Surrogate-model predictions

Formula	Space group	System	Method	Remark	Result
β-Ga2O3	-	H_i defect next to an interstitial Cr atom	surrogate HSE06	-	binding energy with the Fermi level at the conduction band's bottom 0.41 eV
Hf0.5Zr0.5O2 in hafnia's polar orthorhombic form, with Hf and Zr in alternate (001) planes	-	Sr at a site normally held by Hf immediately neighbouring the C-on-O substitution	surrogate HSE06	shallow levels aren't counted	-2/-4 level relative to the VBM 3.9 eV
zinc-blende GaAs	F-43m	complex of calcium in place of one gallium atom and a Si_As substitution	ML-estimated HSE06	shallow levels aren't counted	(0/-1) level measured from the valence band maximum 0.19 eV
monoclinic HfO2	-	O_i interstitial beside Mo at a Hf site	ML-estimated HSE06	shallow levels aren't counted	transition level above valence band (-1/-2) 3.92 eV
monoclinic ZrO2	-	Zn occupying one Zr site in the first coordination shell of an extra Zr atom between lattice sites	ML-predicted HSE06	-	binding energy of the complex formed via Zn_Zr(-2) + Zr_i(+4) → Zn_Zr–Zr_i(+2) 3.11 eV
quartz-type GeO2	-	nearest-neighbor pair of a K_i interstitial and Ga on the O site	ML-predicted HSE06	-	binding energy (positive if they attract) (Ga_O(-1) + K_i(-1) → Ga_O–K_i(-2)) 0.7 eV
α-quartz SiO2	P3221	single K interstitial directly beside K at an interstitial site	ML-predicted HSE06	-	binding energy when E_F lies at the conduction band's bottom -0.3 eV
Y3Al5O12	Ia-3d	I hopping via vacancies, garnet, on O's site, paired with a vacancy of O, charge +3	ML-estimated r2SCAN	-	energy barrier for diffusion (excluding formation) 2.43 eV
cubic BN	-	carbon substituting for nitrogen paired with lutetium in place of one boron atom	ML-estimated HSE06	-	complex binding energy, C_N(+1) + Lu_B(+2) → C_N–Lu_B(+3) 1.58 eV
litharge-type SnO	-	complex of Mn replacing a Sn atom and substitutional S on the O sublattice	ML-HSE06	-	pair binding energy at total charge +1 0.22 eV
alpha-Al2O3	R-3c	Fe-on-Al substitution directly beside one P atom in place of a host O atom	ML-HSE06	-	equilibrium binding energy at the valence band's top -0.68 eV
diamond-cubic Ge	Fd-3m	Al atom occupying a Ge site next to Cr on the Ge site	estimated HSE06	-	reaction energy gain for Al_Ge(-1) + Cr_Ge(0) → Al_Ge–Cr_Ge(-1) -0.01 eV
wurtzite AlN	P63mc	complex of a Ga_Al substitution and K in place of one Al atom	ML-estimated HSE06	-	binding energy evaluated at mid-gap -0.02 eV
wurtzite GaN	-	F_N-Mn_i complex	ML-HSE06	shallow levels aren't counted	transition level above valence band (+2/+1) 2.24 eV
AlAs	-	Ca interstitial, q = +2, zinc-blende	ML-predicted r2SCAN	-	kinetic barrier to long-range diffusion 1.47 eV
Si	-	+2 state of the interstitial Ni atom, diamond-cubic	estimated r2SCAN	-	activation energy for migration 0.54 eV
zircon, ZrSiO4	-	Be_Si substitution paired with Ge in place of one Zr atom	ML-HSE06	shallow levels aren't counted	ε(-2/-4) above the valence band maximum 5.33 eV
cubic Sc2O3	Ia-3	complex of zinc replacing a scandium atom and an extra, interstitial hydrogen atom	ML-predicted HSE06	-	reaction energy gain for Zn_Sc(+1) + H_i(+1) → Zn_Sc–H_i(+2) 0.12 eV
bromellite (BeO)	-	1NN complex of F occupying one O site with the Si-on-O substitution	ML-predicted HSE06	-	binding energy for F_O(+1) + Si_O(-2) → F_O–Si_O(-1) 2.16 eV
wurtzite ZnO	-	Ag on Zn's site next to interstitial Be	ML-estimated HSE06	-	binding energy for all-neutral constituents 3.1 eV
tetragonal rutile SnO2	-	P substituting for O paired with a vacancy left by a missing Sn atom at nearest-neighbour distance	ML-HSE06	-	binding energy (positive if they attract) (between neutral defects) 6.11 eV
2H-MoS2	P63/mmc	La on Mo's site next to Mg on Mo's site	surrogate HSE06	shallow levels aren't counted	E(+1/0) − E_VBM 0.08 eV
zinc-blende InP	-	Ga atom occupying an In site next to substitutional Ga on the P sublattice	estimated HSE06	-	neutral-state association energy 0.43 eV
zinc-blende ZnTe	-	Mn_i interstitial beside P on the Te site	surrogate HSE06	shallow levels aren't counted	E_C − ε(+1/0) 1.62 eV
zinc-blende ZnSe	F-43m	N_i defect paired with one F atom in place of a host Se atom at nearest-neighbour distance	ML-predicted HSE06	shallow levels aren't counted	+1/0 ionization level above the VBM 0.35 eV
rhombohedral LaAlO3	-	N_O-Nb_Al complex	estimated HSE06	-	binding energy of the pair in charge state +5 -0.9 eV
CuAu-I ordered InGaAs2	P-4m2	Li_In-Sr_In complex, an ordered alloy	ML-predicted HSE06	shallow levels aren't counted	depth of the -1/-2 level below the CBM 0.25 eV
C	Fd-3m	nearest-neighbor pair of a cobalt atom at an interstitial site and silicon replacing a carbon atom	estimated HSE06	-	binding energy in the neutral charge state 0.13 eV
YOF	R-3m	Fe migration by the vacancy mechanism, rhombohedral, on Y's site, paired with a vacancy of Y, charge -4	estimated r2SCAN	-	rate-limiting migration barrier 2.69 eV
beta-Si3N4	-	Ba_Si-Si_N pair	estimated HSE06	shallow levels aren't counted	transition level above valence band (+3/+2) 1.29 eV
anatase (TiO2)	-	extra, interstitial chromium atom beside gallium substituting for titanium	ML-HSE06	-	charge-neutral pair binding energy 3.22 eV
zinc-blende BAs	-	Be_B-K_i pair	estimated HSE06	-	binding energy at E_F = the conduction band's bottom 0.72 eV